Estimates, from a fitted model

# ML-estimated forbidden gap [eV]; ML-estimated coefficient of thermal conductivity [W/(m K)]; ML-estimated hardness [GPa]; ML-estimated highest phonon frequency [cm^-1]; ML-estimated bulk modulus [GPa]
O11Rb2Ru2Se2 is 1.49 2.09 3.9 910 37
GeHN is 3.25 8.7 3.7 2404 32
Bi2MgS4 (No. 166) is 1.17 1.08 1.5 319 42
B0.99Ga0.01P is 2.15 234 27 809 170
ZnInSN is 1.86 13.4 4.6 548 100
Cd3SeTe2 is 1.40 2.58 0.72 176 46
I5KSn2 is 2.31 0.416 0.43 134 14
P4RuSn4 is 0.81 2.71 4.7 363 80
Ag6AlLi2NaSb4 is 0.70 12.9 2.2 329 49
AgGa0.7In0.3Se2 is 1.61 0.61 1.8 257 49
CuIn0.1Ga0.9Te2 is 1.26 4.53 2.5 212 50
Au3S3Tm is 1.77 1.01 1.6 334 62
SrTlAsS3 (Cc) is 2.19 0.62 0.77 369 29
BiH2P3S10 is 2.25 1.03 1.3 1443 17
TiIr0.99Ni0.01Sb is 1.90 10.5 7.0 236 160
Gd2O11Ti4 is 3.51 2.29 8 840 160
C0.89Tm0.11O1.9174 is 6.82 3.41 3.4 1973 20
In0.76Ga0.24As (No. 216) is 0.53 9.0 4.4 242 61
Li0.25Cs0.75Br is 6.78 0.53 0.25 168 16
Li1.2Na0.8ZrTeO6 (No. 146) is 3.95 3.07 6.8 816 120
La0.4Nd1.6Ir2O7 is 0.15 2.84 11 668 180
CoCl1.97F0.03 is 3.91 2.75 1.4 358 26
CdRbS3Sc is 2.70 1.42 1.9 353 37
EuTeS4 is 1.49 1.26 1.8 396 31